compound  space group  case  theory  result
In2TaBr4Cl2  C2/m, #12  -  ML-r²SCAN+rVV10  hole effective mass m_h* 4.7 mₑ
Ba8IrPdAu2  P2/m, #10  iridium–gold anti-site defect pair, charge: 0  ML-r²SCAN  formation energy of a pair of neighbouring anti-site defects 0.09 eV